Surrogate-model predictions

ML-predicted r2SCAN+rVV10 predicts that the HfB12(111) [Fm-3m]/Ag3Sn(100) [Pmmn] interface has a W_sep of 2.15 J m⁻². ML-predicted r2SCAN+rVV10 gives Pnma NiGe(101) on R-3m Pt2Te3(0001) a W_sep of 1.29 J m⁻².